Rough figures, taken from calculations and perturbed at random

alpha-quartz SiO2 (P3221), F on O's site next to Mg on Si's site / approximate HSE / complex binding energy (positive means attraction) for Fermi level in the middle of the gap 3.89 eV
polar orthorhombic HfO₂ (Pca2₁), pair made of Mg at the Hf position and N at the O position (Mg_Hf–N_O) / approximate HSE (remark: the host may rearrange around Mg_Hf(0)) / complex binding energy (positive means attraction) for Mg_Hf⁰ + N_O³⁺ -> (Mg_Hf–N_O)³⁺ 3.25 eV
β-Si₃N₄, pair made of Mg at the Si position and a H interstitial (Mg_Si–Hᵢ) / approximate HSE / complex binding energy (positive means attraction) for neutral pair from neutral constituents 4.17 eV
hexagonal La₂O₃ (P-3m1), interstitial Ga (Gaᵢ) diffusion, q=+1 / approximate r²SCAN / migration barrier in the (0 0 1) plane 1.92 eV
4H-SiC (P63mc), B on Si's site next to Cl on C's site / approximate HSE / complex binding energy (positive means attraction) for B_Si⁻ + Cl_C⁺ -> (B_Si–Cl_C)⁰ 2.35 eV
rock-salt MgO (Fm-3m), interstitial Zn (Znᵢ) diffusion, q=0 / approximate r²SCAN / E_mig for 3D diffusion 0.51 eV
wurtzite GaN (P6₃mc), pair made of Al at the Ga position and a Be interstitial (Al_Ga–Beᵢ) / approximate HSE / complex binding energy (positive means attraction) for Fermi level at the valence band maximum 0.18 eV
h-BN (P6₃/mmc), pair made of Al at the B position and B on the N site (Al_B–B_N) / approximate HSE / complex binding energy (positive means attraction) for Al_B⁰ + B_N⁰ -> (Al_B–B_N)⁰ 0.49 eV